| compound | space group | case | theory | result |
|---|---|---|---|---|
| Ca2Zr3Fe4Sb5(011) surface | P1 | - | an ML model of the study of adsorption in HSE06 (starting from r2SCAN's structures) | adsorption energy of CO by HSE06 -2.15 eV |
| Sr3B2Sb3Te17Pd6Pt11(111) surface | C2/m | - | ML-RPBE | adsorption energy of H by RPBE -0.22 eV |
| Cu6ZnGeS8(311) surface | F-43m | - | ML-RPBE | adsorption energy of N by RPBE 1.56 eV |
| MnIn4Ni2Ru4Pt3(110) surface | P1 | - | an ML model of the study of adsorption in HSE06+D4 (starting from r2SCAN's structures) | adsorption energy of H by HSE06+D4 -0.82 eV |
| PaAl2Ni9 | R-3m | (0001) surface | an ML model of the study of adsorption in HSE06+D4 (starting from r2SCAN's structures) | adsorption energy of O by HSE06+D4 -0.89 eV |
| Y5PtCu2(114) surface | I4/mcm | - | an ML model of the study of adsorption in HSE06 (starting from r2SCAN+rVV10's structures) | adsorption energy of H by HSE06 -1.12 eV |
| MgHfO3(0001) surface | R-3 | - | an ML model of the study of adsorption in HSE06 (starting from r2SCAN's structures) | adsorption energy of F by HSE06 2.17 eV |
| TbMg3Ga8Ni18 | P31m | (20-21) surface | ML-r²SCAN | adsorption energy of NH3 by r2SCAN -1.15 eV |
| Pd13Ge2(113) surface | P-1 | - | ML-RPBE | adsorption energy of CO by RPBE -1.63 eV |
| Ti8SiPt3C12(001) surface | P21 | - | an ML model of the study of adsorption in HSE06+D4 (starting from r2SCAN's structures) | adsorption energy of N by HSE06+D4 0.00 eV |
| Ti4Ni3Ru(001) surface | P4/mmm | - | ML-RPBE | adsorption energy of O by RPBE -2.36 eV |
| Ti2NbGa(010) surface | Cmcm | - | ML-r²SCAN | adsorption energy of O by r2SCAN -2.91 eV |
| SrAl2Pt2(10-12) surface | P-3m1 | - | ML-RPBE | adsorption energy of S by RPBE -1.80 eV |
| Co9Ni2Ga26(31-3) surface | Cm | - | an ML model of the study of adsorption in HSE06 (starting from r2SCAN's structures) | adsorption energy of H by HSE06 -0.52 eV |
| GdInBi4(10-11) surface | P-31m | - | ML-RPBE | adsorption energy of HCOO by RPBE -1.52 eV |
| AuAgAl | P2 | (001) surface | an ML model of the study of adsorption in HSE06+D4 (starting from r2SCAN's structures) | adsorption energy of COOH by HSE06+D4 -0.87 eV |